monoclinic Ag1 Ca1 Ge2 O6 in C2/c, #15 | ML-HSE06 | electronic dielectric constant 3.93
monoclinic As3 H24 In4 P1 in P21/c, #14 | ML-r2SCAN | electronic dielectric constant 3.26
cubic yttrium copper oxide YCu3O6 in Ia-3, #206 | ML-r2SCAN | electronic dielectric constant 12.1
rhombohedral magnesium scandium palladium fluoride MgSc2PdF12 in R-3, #148 | ML-PBEsol+U | electronic dielectric constant 2.55
trigonal Ba1 Mg2 O8 P2 in P-3, #147 | ML-r2SCAN | ε_elec from r2SCAN 2.37
trigonal magnesium bromide MgBr2 in P-3m1, #164 | ML-HSE06 | electronic dielectric constant 3.23
SrLa2Nb2WO12 in P21 | ML-HSE06 | electronic dielectric constant 4.09
Li8As2Se in R-3m | ML-r2SCAN and r2SCAN+rVV10 | electronic dielectric constant 5.99
rhombohedral thallium gallium oxide TlGaO3 in R-3, #148 | ML-r2SCAN | ε_elec from r2SCAN 5.91
monoclinic Cu3 Fe4 O26 Te3 Zn8 in P2/c, #13 | ML-HSE06, on the structure from r2SCAN+U | electronic dielectric constant 4.33
orthorhombic sodium terbium oxide NaTbO2 in Pnma, #62 | ML-HSE06 | electronic dielectric constant 3.23
monoclinic calcium strontium palladium oxide CaSrPdO3 in C2/m, #12 | ML-r2SCAN | electronic dielectric constant 5.33
orthorhombic strontium scandium oxide Sr3Sc4O9 in Cmm2, #35 | ML-r2SCAN0 | electronic dielectric constant 3.55
K2TeBr2Cl4 in I4/m | ML-r2SCAN | ε_elec from r2SCAN 3.68
orthorhombic As1 S3 Zn1 in C2221, #20 | ML-HSEsol | electronic dielectric constant 5.44
rhombohedral B1 O3 P1 in R-3c, #167 | ML-HSE06 | electronic dielectric constant 2.99